{"formula": "La5TaSn2O12", "sg": "P2/m", "xc": "ML-DFT-PBEsol", "bulk modulus [GPa]": 85}
{"formula": "orthorhombic Ba₂Ca₅In₈Ag₄Sn", "sg": "Cmcm, #63", "xc": "ML-DFT-HSE06", "predicted band gap [eV]": 0.00}
{"formula": "rhombohedral Hg₂TlAs₂", "sg": "R3̄m, #166", "xc": "ML-DFT-r2SCAN", "formation energy [eV/atom]": 0.06}
{"formula": "film of RbLaO₂(0001) on hexagonal Si₃N₄(101̄0)", "xc": "ML-r²SCAN+rVV10 with HSE06 band edges", "valence offset (film less substrate) [eV]": 2.72}
{"formula": "orthorhombic CaAgAcS₃", "sg": "Pmc2₁, #26", "xc": "ML-DFT-HSE06", "predicted band gap [eV]": 2.47}
{"formula": "V3InTe2", "sg": "Immm", "case": "(123) surface", "xc": "ML-r²SCAN+rVV10", "work function [eV]": 4.23}
{"formula": "monoclinic K₃Mg₃Tl₅Se₂O₁₆", "sg": "C2/c, #15", "xc": "ML-GW (G0W0@r²SCAN)", "predicted band gap [eV]": 3.23}
{"formula": "cubic LHO (La₂Hf₂O₇)", "sg": "Fd3̄m, #227", "case": "Zr incorporated on the La sublattice, in the growth that favours it most", "xc": "ML-r²SCAN with HSE06 band edges", "remark": "further charges may be stable", "formation energy with Fermi level in mid gap [eV]": -0.51}
{"formula": "trigonal SrLaPt₂P₂", "sg": "P3̄m1, #164", "xc": "ML-DFT-r2SCAN", "predicted band gap [eV]": 0.00}
{"formula": "MgSe₂(100) with a NiSi₂(111) overlayer", "xc": "ML-r²SCAN+rVV10 with HSE06 band edges", "remark": "this method failed a lab check", "electron barrier [eV]": 1.63}
{"formula": "RuSe₂(100) with a Ti(101̄0) overlayer", "xc": "ML-r²SCAN+rVV10 with HSE06 band edges", "remark": "this method failed a lab check", "electron barrier [eV]": -0.16}
{"formula": "α-lanthanum metaborate", "case": "C incorporated on the O sublattice", "xc": "ML-r²SCAN with HSE06 band edges", "remark": "further charges may be stable", "transition level above valence band (0/-1) [eV]": 3.30}
{"formula": "trigonal In₂Bi₃Rh₇", "sg": "P3̄, #147", "case": "neutral In-site vacancy, In-rich", "xc": "ML-DFT-r2SCAN", "formation energy [eV]": 2.45}
{"formula": "crystalline Be/amorphous HfSiO₄ stack, interfacial oxygen 7 nm⁻²", "xc": "ML-DFT-r2SCAN", "remark": "a learned potential made the glass", "unrelaxed work of separation [J/m²]": 2.06}
{"formula": "triclinic LaBi₃SbAsS₉", "sg": "P1̄, #2", "case": "at 300 K", "xc": "ML-r²SCAN+rVV10", "isotopically pure lattice thermal conductivity [W/(m K)]": 0.78}
{"formula": "MoRh₃ on a BAs(110) substrate", "xc": "ML-DFT-r2SCAN", "interface energy [J/m²]": 1.11}
{"formula": "trigonal Ca₂MgO₃", "sg": "P3̄m1, #164", "case": "Li incorporated on the Ca sublattice", "xc": "ML-r²SCAN with HSE06 band edges", "remark": "further charges may be stable", "transition level above valence band (0/-1) [eV]": 1.01}
{"formula": "Al0.3125Ga0.6875As0.625Sb0.375/In0.75Al0.25P on InP(110)", "xc": "ML-HSE06 + spin-orbit coupling", "remark": "this method failed a lab check", "electron barrier from the first layer into the second [eV]": -0.10}
{"formula": "amorphous Ge43As11Se46", "xc": "ML-r²SCAN+rVV10", "remark": "a learned potential made the glass", "density [g/cm³]": 4.71}
{"formula": "trigonal La₆Co₂Ni (112̄2) surface", "sg": "P3̄1m, #162", "xc": "ML-DFT-r2SCAN", "work function [eV]": 2.67}
{"formula": "Ru(0001) on NaTaO₃(010)", "xc": "ML-r²SCAN+rVV10", "remark": "this method failed a lab check", "work of separation [J/m²]": 0.74}
{"formula": "orthorhombic ScNi₂Al₄", "sg": "Pnma, #62", "xc": "ML-DFT-r2SCAN", "plasma frequency [eV]": 3.89}
{"formula": "Au₃Lu/amorphous HfO₂ stack", "xc": "ML-DFT-r2SCAN", "remark": "a learned potential made the glass", "unrelaxed work of separation [J/m²]": 2.14}
{"formula": "Bi₂TeO₆(110) on top of Te(101̄0)", "xc": "ML-r²SCAN+rVV10", "remark": "this method failed a lab check", "work of separation [J/m²]": 0.50}
{"formula": "amorphous Na34In17Se42Te7", "xc": "ML-r²SCAN+rVV10", "remark": "a learned potential made the glass", "Young's modulus [GPa]": 27.6}
{"formula": "trigonal GeO₂(101̄1) with a Pd(111) overlayer", "xc": "ML-r²SCAN+rVV10 with HSE06 band edges", "remark": "this method failed a lab check", "electron barrier [eV]": 1.82}
{"formula": "La₄O₄Se₃(110) with a Ti₃Al(0001) overlayer", "xc": "ML-r²SCAN+rVV10 with HSE06 band edges", "remark": "this method failed a lab check", "electron barrier [eV]": 0.29}
{"formula": "monoclinic ZrIr₂B₂", "sg": "C2/m, #12", "xc": "ML-DFT-r2SCAN", "bulk modulus [GPa]": 253}
{"formula": "amorphous As15Ga8Ge10Te37S30", "xc": "ML-r²SCAN+D3", "remark": "a learned potential made the glass", "formation energy [eV/atom]": -0.13}
{"formula": "AlSb/Ga₀.₄₃₇₅Al₀.₅₆₂₅As heterostructure (substrate: GaAs(001))", "xc": "ML-HSE06 + spin-orbit coupling", "remark": "this method failed a lab check", "hole barrier from the first layer into the second [eV]": 1.04}
{"formula": "CuZn(110) on SiO2(110) (rutile structure)", "xc": "ML-r²SCAN+rVV10 with HSE06 band edges", "electron barrier [eV]": 3.31}
{"formula": "monoclinic Cu₅CdO₆ (131) surface", "sg": "C2/m, #12", "xc": "ML-DFT-r2SCAN", "ionization energy [eV]": 5.07}